About these data: all values are estimated by a machine-learned model of the named method and are neither calculated nor measured. Some random noise has been added.

Evaluating the association energy (energy released on pairing, with all species neutral) for the P-on-O substitution in the first coordination shell of the O_i defect in Cu2O (Pn-3m) with ML-predicted HSE06 gives about 0.8 eV.
The defect-pair binding energy for the first-neighbour pair formed by Ni at a site normally held by La and the Al interstitial in rhombohedral LaAlO3 (remark: all defects neutral), according to ML-predicted HSE06, is 5.3 eV.
Method: ML-predicted HSE06; property: neutral complex binding energy; structure: a defect pair in SrTiO3 (I4/mcm) with one As atom in place of a host Ti atom next to one Mn atom in an interstitial position; value: 1.0 eV.
At the ML-predicted HSE06 level, the neutral-pair binding energy (positive when the pair is more stable than its separate neutral parts) for an extra W atom between lattice sites and substitutional S on the O site in adjacent positions in the θ-Al2O3 lattice is 0.1 eV.
The short answer is that the ML-predicted HSE06 neutral-state binding energy for a single Nb interstitial adjacent to one Ta atom in place of a host Zn atom in zinc-blende ZnS is about 2.4 eV.
For an interstitial Ta atom adjacent to the H interstitial in litharge-type SnO, ML-predicted HSE06 gives the association energy (energy released on pairing, with all species neutral) as 1.14 eV.
Evaluating the complex binding energy (sum of the two neutral formation energies minus that of the neutral pair) for Li on the C sublattice directly beside one S atom in place of a host C atom in C (Fd-3m) with ML-predicted HSE06 gives about 7.3 eV.
According to ML-predicted HSE06, the neutral complex binding energy for a pair of adjacent defects in BeO (P63mc) comprising Fe occupying one Be site and one Cl atom in place of a host O atom equals 2.13 eV.
Method: ML-predicted HSE06; property: binding energy (cost of moving the two defects far apart, all species neutral); structure: Bi substituting for O and the Fe-on-Ga substitution on neighbouring sites in β-Ga2O3; value: about 0.79 eV.
ML-predicted HSE06 defect-pair binding energy for substitutional In on the Ga site directly beside Au substituting for Ga in zinc-blende GaSb (remark: all defects neutral): 0.5 eV.
ML-predicted HSE06 pairing energy (isolated neutral defects minus neutral pair, positive if bound) for the 1NN complex of As at a site normally held by S with one N atom in place of a host S atom in ZnS: about 0.7 eV.
Here the binding energy for a complex of In substituting for C and the Nb_i defect at nearest-neighbour separation in diamond (remark: all defects neutral) is given by ML-predicted HSE06 as 5.8 eV.
Within the ML-predicted HSE06 approximation, the binding energy for bulk hexagonal BN containing Nb substituting for B and the Y-on-B substitution as nearest neighbours (remark: all defects neutral) takes the value 1.85 eV.
Checked the ML-predicted HSE06 pair binding energy for the Au_i defect immediately neighbouring the Zn interstitial in monoclinic ZrO2 (remark: all defects neutral) and got 2.38 eV.
The ML-predicted HSE06 data give the pair binding energy (neutral charge states, negative if unbound) for C occupying one N site adjacent to a single N interstitial in AlN as 3.7 eV.
Using ML-predicted HSE06, we find that the binding energy (energy released when two neutral defects form a neutral pair) for interstitial B as a nearest neighbour of the Y_Zn substitutional defect in zinc-blende ZnSe is 1.36 eV.
